Estimated by a model fitted to DFT

* I4/m Nb21S8(100) on P6/mmm ThIr5(10-10): ML-r²SCAN+rVV10 separation work 4.3 J/m2
* tungsten (110) on FeB-structured hafnium monosilicide (111): ML-r²SCAN+rVV10 (remark: this method has passed no lab check, and failed one on pairs that react) ideal work of separation (W_sep) 4.4 J/m2
* copper (111) on ζ-Fe2N-structured divanadium carbide (110): ML-r²SCAN+rVV10 (remark: this method has passed no lab check, and failed one on pairs that react) ideal work of separation (W_sep) 3.4 J/m2
* cubic lanthanum hexaboride (111)/fcc gold (111) junction: ML-r²SCAN+rVV10 separation work 1.8 J/m2
* Pmmn Cu3Sn(100) on Pnma SnSe(100): ML-r²SCAN+rVV10 (remark: this method failed a lab check: work of separation) separation work 0.7 J/m2
* C2/m NbAs2(20-1) on P-3m1 MgAl2C2(0001): ML-r²SCAN+rVV10 (remark: this method failed a lab check: work of separation) separation work 1.3 J/m2
* cubic scandium antimonide (100)/hexagonal tantalum disilicide (0001) junction: ML-r²SCAN+rVV10 separation work 2.1 J/m2
* trigonal BaMg2Bi2 (0001)/orthorhombic scandium(III) telluride (001) junction: ML-r²SCAN+rVV10 separation work 0.6 J/m2
* rhombohedral PtTe (0001)/MAX-phase Ti2GaN (0001) junction: ML-r²SCAN+rVV10 separation work 2.7 J/m2
* fcc rhodium (111)/orthorhombic CaAg (001) junction: ML-r²SCAN+rVV10 separation work 2.8 J/m2
* orthorhombic OsAs2 (010)/α-ThSiO4 (110) junction: ML-r²SCAN+rVV10 separation work 1.3 J/m2
* fcc copper (100)/tetragonal lanthanum oxytelluride (102) junction: ML-r²SCAN+rVV10 (remark: this method failed a lab check: work of separation) separation work 0.9 J/m2
* rutile ruthenium dioxide (110)/orthorhombic scandium digermanide (001) junction: ML-r²SCAN+rVV10 separation work 2.8 J/m2
* tetragonal silver gallium selenide (101)/orthorhombic Ba3P4 (110) junction: ML-r²SCAN+rVV10 separation work 0.8 J/m2
* C15 ScNi2 (111)/pyrite-type copper disulfide (100) junction: ML-r²SCAN+rVV10 separation work 4.7 J/m2
* cubic Ir3Ge7 (110)/fluorite-type PtIn2 (110) junction: ML-r²SCAN+rVV10 separation work 2 J/m2
* monoclinic Ni3Sn4 (001)/oP10-CrB4 (100) junction: ML-r²SCAN+rVV10 separation work 3.5 J/m2
* cubic cobalt disilicide (110)/orthorhombic tetraindium tritelluride (010) junction: ML-r²SCAN+rVV10 (remark: this method failed a lab check: work of separation) separation work 1 J/m2
* lanthanum (001) on zirconia (100) (polar orthorhombic hafnia type): ML-r²SCAN+rVV10 (remark: this method failed a lab check: a work of adhesion's change between two substrates) ideal work of separation (W_sep) 1.8 J/m2
* cubic Ba3SnO (111)/hexagonal beryllium (0001) junction: ML-r²SCAN+rVV10 separation work 1.8 J/m2
* gold (001) on zirconia (001) (baddeleyite type): ML-r²SCAN+rVV10 (remark: this method failed a lab check: a work of adhesion's change between two substrates) ideal work of separation (W_sep) 0.9 J/m2
* orthorhombic niobium monoboride (001)/β-BeO2H2 (011) junction: ML-r²SCAN+rVV10 (remark: this method failed a lab check: work of separation) separation work 1.1 J/m2
* tetragonal Nb4O5 (100)/hexagonal Pt2Si3 (10-10) junction: ML-r²SCAN+rVV10 separation work 2.7 J/m2
* tetragonal Ti5Se4 (110)/trigonal MgBe2N2 (10-11) junction: ML-r²SCAN+rVV10 (remark: this method failed a lab check: work of separation) separation work 0.5 J/m2
* Pbam Ru5Si3(010) on P63/mmc Pr(0001): ML-r²SCAN+rVV10 separation work 3.7 J/m2
* cubic cobalt monosilicide (110)/cubic iridium (110) junction: ML-r²SCAN+rVV10 separation work 4.5 J/m2
* pyrite-type palladium diarsenide (100)/cubic LaRu2 (100) junction: ML-r²SCAN+rVV10 separation work 2.8 J/m2
* cubic AuZn (110)/tetragonal HgCdTe2 (100) [zincblende (110)] junction: ML-r²SCAN+rVV10 (remark: this method failed a lab check: work of separation) separation work 1 J/m2
* rhombohedral barium hexafluorosilicate (11-20)/tetragonal Ba2ZnN2 (101) junction: ML-r²SCAN+rVV10 separation work 0.4 J/m2
* cubic cobalt aluminide (100)/cubic thorium mononitride (111) junction: ML-r²SCAN+rVV10 separation work 5 J/m2
* tetragonal zirconium trialuminide (101)/C15 PrMg2 (110) junction: ML-r²SCAN+rVV10 separation work 2.4 J/m2
* marcasite-type copper diselenide (101)/hexagonal copper aluminum oxide (10-10) junction: ML-r²SCAN+rVV10 (remark: this method failed a lab check: work of separation) separation work 0.4 J/m2